HfTe8Zn2 in C2/m
functional: ML-DFT (r2SCAN)
imaginary dielectric function ε2 (interband only) at 1.5 eV: 19.9